bcc Ta, dilute Ag impurity
functional: ML-r²SCAN
heat of solution ΔH<sub>sol</sub> from the pure element: 1.0 eV

amorphous Zn68As32 oxide
functional: ML-r²SCAN
remark: a learned potential made the glass
static relative permittivity ε<sub>r</sub>: 11

Mo18O4N13H (P4/mmm)
functional: ML-r²SCAN
ΔH<sub>f</sub>: -0.7 eV atom⁻¹

CdMgSe<sub>2</sub> (Pna2<sub>1</sub>, No. 33), Li substituting for Mg
functional: ML-HSE06
remark: further charges may be stable
(0/-1) CTL above the VBM: 0.4 eV

Cu2Au3Zn2 (C2/m)
functional: ML-r²SCAN
predicted energy gap: 0.0 eV

Re<sub>8</sub>Al (I4/mmm, No. 139)
functional: ML-r²SCAN
ΔH<sub>f</sub>: 0.0 eV atom⁻¹

LaPdCa2 (Amm2)
functional: ML-r²SCAN
bulk resistivity at room temperature: 69 micro-ohm cm

LaMg3Cu (P21/m)
functional: ML-r²SCAN
ω<sub>p</sub>: 3.1 eV

amorphous Ge14Si15Te13Se58
functional: ML-r²SCAN+D3
remark: a learned potential made the glass
formation energy: -0.2 eV atom⁻¹

amorphous S14Ga17Ge4Te65
functional: ML-r²SCAN with HSE06's shift
remark: a learned potential made the glass; this method failed a lab check
predicted optical gap E<sub>opt</sub> from Tauc extrapolation: 0.7 eV

K<sub>2</sub>MnRh<sub>2</sub>S<sub>6</sub> (Pbca, No. 61)
functional: ML-r²SCAN
ΔH<sub>f</sub>: -0.9 eV atom⁻¹

InTi<sub>4</sub>Te<sub>8</sub> (R-3m, No. 166)
functional: ML-r²SCAN
bulk modulus K: 22 GPa

BaNbSbO<sub>6</sub> (P-31c, No. 163), K substituting for Ba
functional: ML-DD-RSH-CAM
remark: further charges may be stable
(0/-1) CTL above the VBM: 1.9 eV

amorphous Ge<sub>19</sub>Sb<sub>23</sub>S<sub>35</sub>Ti<sub>23</sub>
functional: ML-r²SCAN+rVV10
remark: a learned potential made the glass
density (d): 4.4 g/cm³

In (I4<sub>1</sub>/amd, No. 141), dilute Mn impurity
functional: ML-r²SCAN
heat of solution ΔH<sub>sol</sub> from the pure element: 0.5 eV

Sc<sub>2</sub>Zn<sub>4</sub>Ga<sub>3</sub>Sn (P-4m2, No. 115), (112) face
functional: ML-r²SCAN
work function φ: 4.3 eV